amorphous Cu59B41 oxide; ML-r²SCAN with HSE06's shift (remark: a learned potential made the glass; this method failed a lab check); predicted Tauc gap 3.9 eV
amorphous As₆Se₇₃Te₂₁; ML-r²SCAN with HSE06's shift (remark: a learned potential made the glass; this method failed a lab check); predicted Tauc gap 1.0 eV
amorphous 82.1TiO₂-12.6GeO₂-5.3Al₂O₃ (mol%); ML-r²SCAN with HSE06's shift (remark: a learned potential made the glass; this method failed a lab check); predicted Tauc gap 4.1 eV
amorphous Si₀.₈₄Al₀.₁₆O₀.₂₁₆N₁.₁₃₆; ML-r²SCAN with HSE06's shift (remark: a learned potential made the glass; this method failed a lab check); predicted Tauc gap 4.7 eV
amorphous Si₀.₄₆La₀.₂₉Zr₀.₂₅O₀.₇₉₆N₀.₇₀₆; ML-r²SCAN with HSE06's shift (remark: a learned potential made the glass; this method failed a lab check); predicted Tauc gap 3.7 eV
amorphous B49Si37Ti14 oxide; ML-r²SCAN with HSE06's shift (remark: a learned potential made the glass; this method failed a lab check); predicted Tauc gap 5.0 eV
amorphous 90.7ZrO₂-9.3Al₂O₃ (mol%); ML-r²SCAN with HSE06's shift (remark: a learned potential made the glass; this method failed a lab check); predicted Tauc gap 5.2 eV
amorphous Ga₃₁As₁₁S₅₈; ML-r²SCAN with HSE06's shift (remark: a learned potential made the glass; this method failed a lab check); predicted Tauc gap 2.3 eV
amorphous 37SnO₂-35TeO₂-28HfO₂ (mol%); ML-r²SCAN with HSE06's shift (remark: a learned potential made the glass; this method failed a lab check); predicted Tauc gap 3.6 eV
amorphous 57.1GeO₂-26.4B₂O₃-16.4Nb₂O₅ (mol%); ML-r²SCAN with HSE06's shift (remark: a learned potential made the glass; this method failed a lab check); predicted Tauc gap 4.9 eV
amorphous 50.4Nb₂O₅-40.6ZrO₂-9SiO₂ (mol%); ML-r²SCAN with HSE06's shift (remark: a learned potential made the glass; this method failed a lab check); predicted Tauc gap 4.3 eV
amorphous 37Al₂O₃-57.5ZrO₂-5.5SiO₂ (mol%); ML-r²SCAN with HSE06's shift (remark: a learned potential made the glass; this method failed a lab check); predicted Tauc gap 5.4 eV
amorphous 55.6Ga₂O₃-41.3TiO₂-3.2Bi₂O₃ (mol%); ML-r²SCAN with HSE06's shift (remark: a learned potential made the glass; this method failed a lab check); predicted Tauc gap 4.2 eV
amorphous Si48Hf39Al13 oxide; ML-r²SCAN with HSE06's shift (remark: a learned potential made the glass; this method failed a lab check); predicted Tauc gap 6.1 eV
amorphous 71.6SiO₂-13.6P₂O₅-14.8TiO₂ (mol%); ML-r²SCAN with HSE06's shift (remark: a learned potential made the glass; this method failed a lab check); predicted Tauc gap 4.7 eV
amorphous Zr53Sr47 oxynitride with 27% N; ML-r²SCAN with HSE06's shift (remark: a learned potential made the glass; this method failed a lab check); predicted Tauc gap 3.5 eV